{"compound": "NiY4Se3(121) surface", "space_group": "P2/c", "method": "ML-RPBE", "E_ads(N) from RPBE [eV]": -1.52}
{"compound": "Mg2Si2AsSb3", "space_group": "C2", "method": "ML-r2SCAN", "incompressibility [GPa]": 51.4}
{"compound": "Ag2CaCu", "space_group": "P4/mmm", "method": "ML-r2SCAN", "G-modulus [GPa]": 21.2}
{"compound": "AlGaPd2Ba(103) surface", "space_group": "P4/nmm", "method": "ML-r2SCAN", "WF [eV]": 3.23}
{"compound": "SnMg2Ba4Sb", "space_group": "P4/mmm", "method": "ML-r2SCAN", "enthalpy of formation [eV/atom]": -0.60}
{"compound": "amorphous Ga17.4Si15.2B4.4O63", "method": "ML-r2SCAN+rVV10", "remark": "a learned potential made the glass", "Young modulus [GPa]": 66}
{"compound": "zirconia(001) (baddeleyite type)–Cu3Au(111) interface", "method": "ML-r2SCAN+rVV10 with HSE06 band edges", "Schottky barrier Φ_n [eV]": 1.35}
{"compound": "Ti6Li7Zn16", "space_group": "Fm-3m", "system": "Li and Zn on each other's sites, charge: 0", "method": "ML-r2SCAN", "formation energy of a pair of neighbouring anti-site defects [eV]": 0.18}
{"compound": "Nb3LaO9", "space_group": "P21/m", "method": "ML-r2SCAN", "r2SCAN-BTE orientationally averaged lattice thermal conductivity at 300 K in the isotopically pure limit [W/m·K]": 2.17}
{"compound": "BeSnGeTe3", "space_group": "P-1", "method": "ML-r2SCAN+rVV10", "G-modulus [GPa]": 16.8}
{"compound": "Ni4Ge", "space_group": "C2/m", "system": "(111) surface", "method": "ML-r2SCAN", "E_surf [J/m²]": 1.91}
{"compound": "AuCrSi", "space_group": "Pnma", "system": "(Au_Cr + Cr_Au) defect complex, charge: 0", "method": "ML-r2SCAN", "formation energy of a pair of neighbouring anti-site defects [eV]": 1.05}